At the ML-r²SCAN+rVV10 level, Im3̄m Ta(110) on F4̄3m GaSb(110) (remark: this method failed a lab check) shows a work of separation W_sep of 2.50 J/m2. At the ML-r²SCAN+rVV10 level, Pnma YAlO₃(100) on F4̄3m BN(110) (remark: this method failed a lab check) shows a work of separation W_sep of 1.77 J/m2. At the ML-r²SCAN+rVV10 level, P6/mmm SrPd₅(0001) on P6₃/mmc LiO(112̄0) (remark: this method failed a lab check) shows a work of separation W_sep of 2.08 J/m2. According to ML-r²SCAN+rVV10, Fd3̄m LaRu₂(111) on R3̄m Sb₂Te₂Se(0001) (remark: this method failed a lab check) has a work of separation W_sep of 1.81 J/m2. At the ML-r²SCAN+rVV10 level, P6₃/mmc BaAgSb(0001) on R3̄c Al₂O₃(112̄3), coincidence cell 2 (remark: this method failed a lab check) shows a work of separation W_sep of 1.26 J/m2. According to ML-r²SCAN+rVV10, Im3̄m Cr(111) on I4̄2d MgGeAs₂(100) (remark: this method failed a lab check) has a work of separation W_sep of 2.91 J/m2. At the ML-r²SCAN+rVV10 level, Fm3̄m NaF(100) on P4̄2₁m BaTe₃(100), coincidence cell 2 (remark: this method failed a lab check) shows a work of separation W_sep of 0.14 J/m2. At the ML-r²SCAN+rVV10 level, Fm3̄m Pd(100) on Pnma Sb₂S₃(100) (remark: this method failed a lab check) shows a work of separation W_sep of 2.10 J/m2.